Task: estimate the ML-r²SCAN+U+rVV10 result for CuWTeO6 in P-1.
Answer: average electron effective mass 8.0 mₑ

Task: estimate the ML-r2SCAN result for NaSn3OsF3 (sodium tin osmium fluoride) in R3m.
Answer: average electron effective mass 0.51 mₑ

Q: What does ML-r²SCAN+rVV10 give for V6MoSe11S3 in R3?
A: The average electron effective mass is 2.9 mₑ.

Q: What does ML-r²SCAN+rVV10 give for TePb14SeBr12Cl12 in I-4m2?
A: The average electron effective mass is 0.63 mₑ.

Q: What does ML-r2SCAN give for Ba2CaSe3O12 in P1?
A: The average electron effective mass is 0.62 mₑ.

Q: What does ML-r²SCAN+rVV10 give for C20H36N2O4 in P-1?
A: The average electron effective mass is 7.5 mₑ.

Q: What does ML-r²SCAN+U give for Rb5V5Rh5Cl14F21 in Cmcm?
A: The average electron effective mass is 24.8 mₑ.

Task: estimate the ML-r²SCAN+rVV10 result for BaGa2Br6 (barium gallium bromide) in R3.
Answer: average electron effective mass 1.12 mₑ